| Compound | Symmetry | Theory | ε2^inter(0.5 eV) |
|---|---|---|---|
| VZn2Ga | P4/mmm | ML-r2SCAN | 18 |
| Cr2V | Pnma | ML-r2SCAN | 51 |
| SrLa2AlAu | P4/mmm | ML-r2SCAN+rVV10 | 52 |
| Ca8PdSn2 | C2/m | ML-r2SCAN | 32 |